{"formula": "Pd5Al2Sc2Mg6", "sg": "P-6m2", "xc": "ML-r2SCAN", "interband contribution to ε_2 at 1 eV": 38.4}